Machine-learning estimates, not calculations

According to ML-predicted r2SCAN+rVV10, Pb (001) bonded to ZrSi (210) (FeB type) (remark: this method has passed no lab check, and failed one on pairs that react) has a W_sep of 1.29 J m⁻².